ML-r2SCAN+rVV10 predicts that the Pb(111)–spinel-type MgAl2O4(001) interface (remark: this method failed a lab check) has a work of separation of 0.40 J/m². ML-r2SCAN+rVV10 predicts that a (110)-oriented surface of K2LiInP2 (Ibam, No. 72) has an ionization potential of 2.97 eV. ML-hybrid DFT (HSE06) predicts that YBi(BO3)2 (Ibam, No. 72) has a predicted band gap of 4.80 eV. ML-r2SCAN+rVV10 with HSE06 band edges gives substitutional nitrogen on the oxygen site (N_{O}) in Bi2O2(SeO3) (Aem2, No. 39) (remark: further charges may be stable) a transition level above valence band (0/-1) of 1.06 eV. ML-DFT (r2SCAN) gives Y17CuGeBiSb12 (Cm, No. 8) a plasma frequency of 1.82 eV. ML-r2SCAN+rVV10 with HSE06 band edges gives the rhombohedral GaF3(01-12)/pyrite-type RuTe2(110) interface a valence offset (film less substrate) of -5.69 eV. ML-r2SCAN and r2SCAN+rVV10 predicts that CuHg2BS4 (P-1, No. 2) has a static dielectric constant of 17.8. ML-r2SCAN+rVV10 gives WMoSe6 (P21, No. 4) a shear modulus of 23.2 GPa. ML-r2SCAN+rVV10 with HSE06 band edges predicts that the rhombohedral KLuS2(0001)/trigonal BaMg2Bi2(0001) interface, lattice match 2 has a valence offset (film less substrate) of 0.21 eV. ML-HSE06+SOC gives the In0.5Al0.125Ga0.375As/In0.4375Al0.125Ga0.4375As heterojunction, strained to InP (001) (remark: this method failed a lab check) an electron barrier from the first layer into the second of 0.03 eV. ML-r2SCAN+rVV10 predicts that non-crystalline Ge28Si49As23 (remark: a learned potential made the glass) has a density of 4.22 g/cm³. ML-r2SCAN with HSE06 band edges gives substitutional promethium on the barium site (Pm_{Ba}) in Ba2ZnN2 (I4/mmm, No. 139) (remark: further charges may be stable; 4f levels left out) a transition level above valence band (+1/0) of 1.26 eV. ML-DFT (r2SCAN) predicts that Mg10Mo2Ru3Se10O15 (I4mm, No. 107) has a hole mass of 1.79 m_e. ML-r2SCAN+rVV10 gives non-crystalline (SiO2)0.715(Al2O3)0.164(La2O3)0.048(ZnO)0.073 (remark: a learned potential made the glass) a formation energy of -3.03 eV/atom. ML-DFT (r2SCAN) gives a Zr3Ga gate electrode on amorphous Al2O3, with 2 O/nm² at the interface (remark: a learned potential made the glass) a unrelaxed work of separation of 2.97 J/m². ML-r2SCAN+rVV10 predicts that ZnV2O6 (C2/m, No. 12) has a bulk modulus of 93 GPa. ML-r2SCAN+rVV10 gives the Y(0001)–delafossite-type PtCoO2(01−12) interface (remark: this method failed a lab check) a work of separation of 4.54 J/m². ML-DFT (r2SCAN) gives GaRuF6 (Cm, No. 8) an electron effective mass of 21.4 m_e. ML-DFT (r2SCAN) gives Al17PN18 (P3m1, No. 156) an electronic permittivity by r2SCAN of 4.45. ML-DFT (r2SCAN) predicts that a GaY gate electrode on amorphous Al2O3 (remark: a learned potential made the glass) has a unrelaxed work of separation of 2.74 J/m². ML-r2SCAN with HSE06 band edges predicts that Rh on 4H-SiC(000-1) (remark: this method failed a lab check) has an electron barrier of 1.23 eV. ML-DFT (r2SCAN) predicts that the (110) surface of Hg2Ge2AsP3 (I-42d) has an adsorption energy of CO by r2SCAN of -0.42 eV. ML-DFT (r2SCAN) gives BaLuIO6 (P-31c, No. 163) a predicted band gap of 3.19 eV. ML-hybrid DFT (HSE06) gives EuMg6B2As6O19 (I-4m2, No. 119) an electronic permittivity of 3.21.